ML-DFT (r2SCAN) gives Be on ZnO(0001) an energy per unit interface area of -4.7 J/m2. ML-DFT (r2SCAN) predicts that Yb3Si5 on In2AsP (001) has an energy per unit interface area of 0.2 J/m2. ML-DFT (r2SCAN) predicts that GdSi on 4H-SiC (000-1) has an energy per unit interface area of 1.9 J/m2. ML-DFT (r2SCAN) predicts that Ti3Ir on AlP (110) has an energy per unit interface area of 0.3 J/m2. ML-DFT (r2SCAN) gives ZrZn on 3C-SiC (001) an energy per unit interface area of 1.7 J/m2. ML-DFT (r2SCAN) predicts that Ta5As4 on ZnO (10-10) has an energy per unit interface area of 0.2 J/m2. ML-DFT (r2SCAN) gives TaIr on GaP (001) an energy per unit interface area of 1.1 J/m2. ML-DFT (r2SCAN) gives YB12 on Ga2AsSb(110) an energy per unit interface area of 1.5 J/m2. ML-DFT (r2SCAN) predicts that TaMoN on ZnTe (001) has an energy per unit interface area of 0.4 J/m2. ML-DFT (r2SCAN) gives LaSe on Cd2SeTe(001) an energy per unit interface area of -0.4 J/m2. ML-DFT (r2SCAN) predicts that Ca5Si3 on diamond (111) has an energy per unit interface area of 3.1 J/m2. ML-DFT (r2SCAN) predicts that Mg2La on N-terminated diamond (001) has an energy per unit interface area of 1.4 J/m2. ML-DFT (r2SCAN) gives Zr5Te4 on Si (111), with segregated Bi an energy per unit interface area of 0.7 J/m2. ML-DFT (r2SCAN) gives PtGe2 on Ge (110) an energy per unit interface area of 0.8 J/m2. ML-DFT (r2SCAN) predicts that ScIr on AlN(10-10) has an energy per unit interface area of 1.8 J/m2. ML-DFT (r2SCAN) gives Cr3Ga on InGaAs2 (001) an energy per unit interface area of 1.5 J/m2. ML-DFT (r2SCAN) predicts that Ti3Ga on CdSe (0001) has an energy per unit interface area of -0.3 J/m2. ML-DFT (r2SCAN) predicts that W2B on GaSb (001) has an energy per unit interface area of 1.9 J/m2. ML-DFT (r2SCAN) predicts that YCu2 on H-terminated diamond (111) has an energy per unit interface area of 0.1 J/m2. ML-DFT (r2SCAN) gives HfNi2Ga on H-terminated diamond (110) an energy per unit interface area of 0.6 J/m2. ML-DFT (r2SCAN) predicts that IrO2 on BP (110) has an energy per unit interface area of -2.6 J/m2. ML-DFT (r2SCAN) gives ScRh3 on α-Ga2O3 (0001) an energy per unit interface area of -0.8 J/m2. ML-DFT (r2SCAN) gives TiNi on Ga2AsSb (110) an energy per unit interface area of 0.3 J/m2. ML-DFT (r2SCAN) gives CaBi2 on CdS(000-1) an energy per unit interface area of -1.2 J/m2.